Estimates, from a fitted model

For each compound: ML-estimated ε_0; ML-estimated coefficient of thermal conductivity [W/(m K)]; ML-estimated formation enthalpy [eV/at.]
Co<sub>4</sub>Al<sub>3</sub>SmO<sub>12</sub> 13.7 5.8 -2.44
Ba<sub>8</sub>As<sub>10</sub>S<sub>17</sub> 13.4 1.05 -1.24
P<sub>2</sub>S<sub>2</sub>O<sub>11</sub> 5.6 4.60 -1.81
MgAs<sub>2</sub> 13.3 3.98 -0.41
Zn<sub>3</sub>Te<sub>2</sub>P<sub>2</sub>Se<sub>14</sub> (C2/m, #12) 15.9 0.86 -0.26
EuSr<sub>3</sub>P<sub>3</sub>O<sub>12</sub> 9.9 2.83 -3.22
Sr1.01Ag0.92Li0.08Sb 20.0 1.19 -0.75
Hg<sub>2</sub>V<sub>2</sub>S<sub>7</sub> 17.4 0.88 -0.57
Nb<sub>2</sub>NdRbS<sub>7</sub> 25.9 0.71 -1.44
AsO<sub>2</sub>F 7.3 5.9 -1.60
NdO<sub>4</sub>Sb 14.5 4.78 -2.66
Na3CaVSeO7 8.1 1.51 -2.22
Bi<sub>4</sub>Gd<sub>2</sub>Sr<sub>3</sub>O<sub>12</sub> 26.7 1.07 -2.41
Dy2NbInO7 27.7 1.10 -3.19
Ba<sub>0.82</sub>Cd<sub>0.18</sub>MnO<sub>3</sub> 22.8 1.97 -2.44
CuN 9.4 14.0 0.50